Estimates for ideal, clean interfaces

F-43m AlAs(100) on Fd-3m MgAl2O4(100) by estimated r2SCAN+rVV10 => interfacial work of separation 2.96 J/m^2
CdZnTe2(100) [zincblende (110)] grown on BaHCl(001) by estimated r2SCAN+rVV10 => interfacial work of separation 0.3 J/m^2